Estimated by a model fitted to DFT

| Compound | Functional | Remark | W_sep [J m-2] |
|---|---|---|---|
| AgMg(110) on SrMoO4(001) (scheelite structure) | ML-r²SCAN+rVV10 | this method failed a lab check: a work of adhesion's change between two substrates | 0.7 |